Surrogate-model predictions

{"formula": "alpha-quartz SiO2", "sg": "P3221", "case": "substitutional Cu on the Si site immediately neighbouring a single Hf atom replacing Si", "xc": "ML-estimated HSE06", "remark": "shallow levels aren't counted", "location of ε(0/-1) above the valence band edge [eV]": 1.59}
{"formula": "c-Si", "case": "complex formed by a substitutional Ag impurity and vanadium at an interstitial site", "xc": "ML-predicted DFT-HSE06", "binding energy (positive if they attract) (Ag_Si(0) + vanadium_i(+1) → Ag_Si–vanadium_i(+1)) [eV]": 1.37}
{"formula": "rutile GeO2", "case": "C_O-Mg_Ge complex", "xc": "ML-estimated HSE06", "energy released by the reaction C_O(-1) + Mg_Ge(-2) → C_O–Mg_Ge(-3) [eV]": -1.55}
{"formula": "ZnO", "case": "Si on interstitial sites [+2], wurtzite", "xc": "ML-estimated r2SCAN", "kinetic barrier to long-range diffusion [eV]": 0.93}
{"formula": "anatase TiO2", "case": "interstitial vanadium diffusion, 3+ charge state", "xc": "ML-estimated DFT (r2SCAN)", "migration barrier [eV]": 1.21}
{"formula": "monoclinic HfO2", "sg": "P21/c", "case": "Na on Hf's site next to Ti on Hf's site", "xc": "ML-predicted HSE06", "remark": "shallow levels aren't counted", "transition level for 0/-1 relative to the VBM [eV]": 0.82}
{"formula": "zinc-blende ZnSe", "case": "nearest-neighbor pair of a C_i interstitial and Ga on the Zn site", "xc": "ML-estimated HSE06", "remark": "shallow levels aren't counted", "ε(0/-1) − E_V [eV]": 2.35}
{"formula": "2H-AlN", "case": "first-neighbour pair formed by substitutional Zr on the Al site and O on the N sublattice", "xc": "ML-HSE06", "binding energy (Fermi level at mid-gap) [eV]": -0.6}
{"formula": "tetragonal ZrO2", "case": "interstitially diffusing Pt with charge +1", "xc": "ML-predicted r2SCAN", "migration barrier [eV]": 1.68}
{"formula": "α-SnO", "case": "first-neighbour pair formed by substitutional Fe on the Sn site and Ga at a site normally held by Sn", "xc": "surrogate HSE06", "remark": "shallow levels aren't counted", "position of the +1/0 level above the VBM [eV]": 0.18}
{"formula": "hafnon, HfSiO4", "case": "Te atom occupying an O site next to an Y_Hf substitution", "xc": "ML-HSE06", "remark": "shallow levels aren't counted", "+1/0 charge-state transition energy above the VBM [eV]": 2.18}
{"formula": "AlAs", "sg": "F-43m", "case": "Re substituting Al and migrating via a Al vacancy in the +1 charge state, zinc-blende", "xc": "surrogate r2SCAN", "migration barrier [eV]": 2.3}
{"formula": "2H-WS2", "sg": "P63/mmc", "case": "B on W's site next to O on S's site", "xc": "ML-estimated HSE06", "complex binding energy, B_W(-3) + O_S(0) → B_W–O_S(-3) [eV]": 0.07}
{"formula": "monoclinic Ga2O3", "case": "first-neighbour pair formed by an extra Li atom between lattice sites and W occupying one Ga site", "xc": "surrogate HSE06", "remark": "shallow levels aren't counted", "ε(+2/+1) above the valence band maximum [eV]": 3.12}
{"formula": "BAs", "sg": "F-43m", "case": "La hopping via vacancies, zinc-blende, on B's site, paired with a vacancy of B, charge -1", "xc": "estimated r2SCAN", "migration barrier [eV]": 3.81}
{"formula": "alpha-Ge", "case": "bismuth substituting for germanium paired with oxygen at a germanium site", "xc": "ML-predicted HSE06", "binding energy associated with Bi_Ge(+1) + O_Ge(0) → Bi_Ge–O_Ge(+1) [eV]": 1.23}
{"formula": "ZnTe", "sg": "F-43m", "case": "C interstitial with charge -2, zinc-blende", "xc": "estimated r2SCAN", "migration barrier [eV]": 0.85}
{"formula": "YOF", "sg": "R-3m", "case": "vacancy-mediated La diffusion, rhombohedral, on Y's site, paired with a vacancy of Y, charge -3", "xc": "ML-estimated HSE06", "hopping barrier for long-range diffusion [eV]": 3.06}
{"formula": "4H-SiC", "case": "Ag on C's site next to Cu on Si's site", "xc": "ML-HSE06", "remark": "shallow levels aren't counted", "ε(0/-1) above the valence band maximum [eV]": 1.44}
{"formula": "h-BN", "sg": "P63/mmc", "case": "I on N's site next to O on N's site", "xc": "ML-estimated HSE06", "binding energy (positive if they attract) (Fermi level at the valence band's top) [eV]": -1.59}
{"formula": "rock-salt MgO", "case": "nickel substituting for magnesium paired with a manganese interstitial", "xc": "estimated HSE06", "remark": "shallow levels aren't counted", "depth of the +2/+1 level below the CBM [eV]": 3.58}
{"formula": "CdTe", "case": "interstitial N [+1], zinc-blende", "xc": "ML-estimated r2SCAN", "migration barrier [eV]": 0.88}
{"formula": "β-Si3N4", "case": "B on Si's site next to interstitial Fe", "xc": "surrogate HSE06", "neutral complex dissociation energy [eV]": 3.71}
{"formula": "orthorhombic Si2N2O", "case": "nearest-neighbour pair of the O vacancy and Ti occupying one Si site", "xc": "ML-HSE06", "remark": "shallow levels aren't counted", "transition level for +2/0 relative to the VBM [eV]": 1.29}
{"formula": "GaSb", "sg": "F-43m", "case": "Ca in interstitial configuration, q = +2, zinc-blende", "xc": "estimated r2SCAN", "energy barrier for diffusion (excluding formation) [eV]": 1.3}
{"formula": "bixbyite In2O3", "case": "complex of interstitial C and an extra, interstitial O atom", "xc": "ML-predicted HSE06", "binding energy of the pair in charge state +4 [eV]": 0.74}
{"formula": "ZnS", "sg": "F-43m", "case": "interstitial Br [+1], zinc-blende", "xc": "ML-predicted HSE06", "rate-limiting migration barrier [eV]": 0.73}
{"formula": "zinc-blende GaAs", "case": "La_Ga-V_Ga pair", "xc": "estimated HSE06", "remark": "shallow levels aren't counted", "ε(-2/-3) above the valence band maximum [eV]": 0.75}
{"formula": "wurtzite BeO", "sg": "P63mc", "case": "Na substituting for Be beside Be at an O site", "xc": "ML-HSE06", "remark": "shallow levels aren't counted", "position of the -4/-5 level above the VBM [eV]": 9.02}
{"formula": "Hf0.5Zr0.5O2 in hafnia's polar orthorhombic form, with Hf and Zr in alternate (001) planes", "case": "Zr monovacancy as a nearest neighbour of a single Ge atom replacing Hf", "xc": "ML-predicted HSE06", "energy released by the reaction Ge_Hf(0) + v_Zr(-1) → Ge_Hf–v_Zr(-1) [eV]": 0.6}
{"formula": "sapphire (Al2O3)", "case": "nearest-neighbour pair of the As_O substitutional defect and an extra Cr atom between lattice sites", "xc": "ML-HSE06", "remark": "shallow levels aren't counted", "ε(0/-1) − E_V [eV]": 5.92}
{"formula": "2H-WSe2", "case": "complex of beryllium substituting for tungsten and a vacant selenium site", "xc": "ML-predicted HSE06", "complex binding energy, Be_W(0) + v_Se(0) → Be_W–v_Se(0) [eV]": 1.48}